Estimates for ideal, clean interfaces

## Zn(0001)/wurtzite-structured BeO(11−20)
ML-r2SCAN+rVV10 results
remark: this method failed a lab check: a work of adhesion's change between two substrates
separation work: 0.35 J m-2